This document contains no calculations or measurements, only machine-learned estimates of what each named method would give. Some random noise has been added.

The interfacial segregation energy (energy at the preferred interface site, taking the semiconductor interior as zero) for an interstitial B atom at the junction of Y3Si5 (AlB2 type with ordered vacancies) and Ge(110) (remark: an idealized interface), according to surrogate r2SCAN, is about -3.1 eV.
If you need the bulk-to-interface segregation energy for an extra Al atom between lattice sites at the junction of amorphous Ba0.8La0.2O1.1 and Si(001) (remark: an idealized interface; a learned potential made the glass), surrogate r2SCAN gives -3.75 eV.
The table lists the surrogate r2SCAN minimum segregation energy (interface minus semiconductor interior, at the most favourable site) for the Te-on-Ge substitution at the buried interface of amorphous La0.6Al0.4O1.5-covered Ge(001) (remark: an idealized interface; a learned potential made the glass) as about -1.5 eV.
Surrogate r2SCAN | substitutional Be on the Si site at the interface that SiGe(001) forms with amorphous Si0.6Ca0.4O1.16N0.29 (remark: an idealized interface; a learned potential made the glass) | segregation energy (final minus initial energy as the dopant leaves the semiconductor interior for the best interface site) | about -0.53 eV
For Nb at an interstitial site at the interface of Ge(001) with an overlayer of La5Si3 (relaxed from COD 1531377) (remark: an idealized interface), the dopant segregation energy (positive if the dopant prefers the semiconductor interior to every interface site) expected from surrogate r2SCAN is -2.4 eV.
In the case of an interface between Pb and SiGe(001) containing an extra Nb atom between lattice sites (remark: an idealized interface), the energy of segregation (dopant at the optimal interface site minus dopant in the semiconductor) from surrogate r2SCAN is -0.9 eV.
Entry for an interstitial Ru atom placed at the amorphous ZrO1.71N0.19-on-SiGe3(001) interface (remark: an idealized interface; a learned potential made the glass): surrogate r2SCAN bulk-to-interface segregation energy = -1.52 eV.
When an interface between Os and Si(110) containing the Mn interstitial (remark: an idealized interface) is treated with surrogate r2SCAN, the segregation energy (energy change on moving the dopant from inside the semiconductor to its most stable interface site) is -2.2 eV.
Our surrogate r2SCAN estimate of the dopant segregation energy for ScAs on Ge(001) with the Te-on-Ge substitution at the interface (remark: an idealized interface) is -2.47 eV.
System: one H atom in an interstitial position at the junction of LaGe and Si(001) (remark: an idealized interface); functional: surrogate r2SCAN; segregation energy per dopant atom: about -2.33 eV.
In surrogate r2SCAN, the segregation energy (dopant energy at the best interface site minus that inside the semiconductor) associated with one O atom in an interstitial position where Nb4N5 (relaxed from COD 1539323) meets Si(001) (remark: an idealized interface) is -0.4 eV.
Using surrogate r2SCAN, we find that the bulk-to-interface transfer energy (dopant energy at the best interface site minus that in the semiconductor) for Ga at a site normally held by Ge at the Hf5Ge3/Ge(111) interface (remark: an idealized interface) is -0.4 eV.
Surrogate r2SCAN | substitutional B on the Si site sitting between the amorphous Al0.9Mg0.1O1.45 film and the SiGe(001) surface (remark: an idealized interface; a learned potential made the glass) | segregation energy (dopant energy at the best interface site minus that inside the semiconductor) | -0.34 eV
For O at an interstitial site at the junction of YB2 and Si(001) (remark: an idealized interface), surrogate r2SCAN gives the interface segregation energy (referenced to the dopant inside the semiconductor, negative if the best interface site attracts it) as -1.7 eV.
In surrogate r2SCAN, the best-site segregation energy associated with an extra N atom between lattice sites where V meets Si(110) (remark: an idealized interface) is -2.4 eV.
Based on surrogate r2SCAN, the interface segregation energy (lowest-energy interface site minus semiconductor bulk site) for the Fe_i defect at the interface of Si(001) with an overlayer of Eu (remark: an idealized interface) is estimated at about -4.6 eV.
Our surrogate r2SCAN estimate of the minimum segregation energy (interface minus semiconductor interior, at the most favourable site) for one H atom in an interstitial position at the Ge(001) face beneath a layer of CaGe (remark: an idealized interface) is -2.04 eV.
We report the surrogate r2SCAN interfacial dopant segregation energy for the Mg/Ge(001) interface with the Nb_i defect (remark: an idealized interface) as -1.89 eV.
